Values estimated by a neural network for possibly hypothetical materials (not first-principles results):

Within ML-PBEsol, Mo2Nb3Al4 [P-1] is found to have a shear modulus of 83 GPa. Within ML-r2SCAN, Ir2Ac3 [R-3] is found to have a shear modulus of 16.3 GPa.